Estimates for ideal, clean interfaces

At the ML-predicted r2SCAN+rVV10 level, Fd-3m LaNi2(111) on Fm-3m CoSi2(111) shows a work of separation of 3.05 J/m^2.
According to ML-predicted r2SCAN+rVV10, the La10Si8O3(10-10)/ZrN(100) interface has a work of separation of 1.49 J/m^2.
At the ML-predicted r2SCAN+rVV10 level, the MgAl2Se4(0001)/YNbO4(22-1) interface shows a work of separation of 0.36 J/m^2.
According to ML-predicted r2SCAN+rVV10, the ErSb(100)/LaRu2(100) interface has a work of separation of 2.13 J/m^2.
At the ML-predicted r2SCAN+rVV10 level, the polar orthorhombic ZrO2(100)/monoclinic BiVO4(010) interface shows a work of separation of 2.23 J/m^2.
At the ML-predicted r2SCAN+rVV10 level, Pd(001) deposited on tetragonal zirconia-type HfO2(001) (remark: this method failed a lab check: a work of adhesion's change between two substrates) shows a work of separation of 1.3 J/m^2.
At the ML-predicted r2SCAN+rVV10 level, Pm-3m BaNbO3(111) on P63/mmc Hf(0001) shows a work of separation of 2.71 J/m^2.
At the ML-predicted r2SCAN+rVV10 level, the YScO3(001)/Bi2Al4O9(100) interface shows a work of separation of 0.58 J/m^2.